Estimated by a model fitted to DFT

ML-predicted r²SCAN+rVV10 run on SnO2(110) [P4_2/mnm] on top of ErAuSn(110) [F-43m] finished: work of separation = 2.25 J/m2
ML-predicted r²SCAN+rVV10 run on SrHg(111) [Pm-3m] on top of Cu(111) [Fm-3m] finished: work of separation = 1.94 J/m2
ML-predicted r²SCAN+rVV10 run on Fm-3m Au(100) on P6/mmm NdGa2(10-12) finished: work of separation = 2.76 J/m2
ML-predicted r²SCAN+rVV10 run on Pnma PtSi(100) on P6/mmm YbSi2(11-20) finished: work of separation = 2.36 J/m2